{"formula": "MoIrZn", "sg": "P4mm", "xc": "ML-DFT-r2SCAN", "energy of the lowest non-ferromagnetic order relative to the ferromagnetic state [meV per magnetic atom]": -1}
{"formula": "Ir4Ga4B", "sg": "P4/mcc", "xc": "ML-DFT-r2SCAN", "energy of the lowest non-ferromagnetic order relative to the ferromagnetic state [meV per magnetic atom]": 0}
{"formula": "Ta2Ni", "sg": "I41/acd", "xc": "ML-r2SCAN+rVV10", "energy of the lowest non-ferromagnetic order relative to the ferromagnetic state [meV per magnetic atom]": 0}
{"formula": "Mg6Zn7IrPd12Au6", "sg": "I4/mmm", "xc": "ML-DFT-r2SCAN", "energy of the lowest non-ferromagnetic order relative to the ferromagnetic state [meV per magnetic atom]": -1}
{"formula": "CaFeOs", "sg": "Cmcm", "xc": "ML-DFT-r2SCAN", "energy of the lowest non-ferromagnetic order relative to the ferromagnetic state [meV per magnetic atom]": -48}
{"formula": "Th2NiSi4Te2", "sg": "I4/mmm", "xc": "ML-DFT-r2SCAN", "energy of the lowest non-ferromagnetic order relative to the ferromagnetic state [meV per magnetic atom]": -1}
{"formula": "ZrZn11Re3Sb3Os3", "sg": "P4/nmm", "xc": "ML-DFT-r2SCAN", "energy of the lowest non-ferromagnetic order relative to the ferromagnetic state [meV per magnetic atom]": -2}
{"formula": "ordered Sn0.5Ge0.5Ni3", "sg": "Fm-3m", "xc": "ML-DFT-r2SCAN", "energy of the lowest non-ferromagnetic order relative to the ferromagnetic state [meV per magnetic atom]": 1}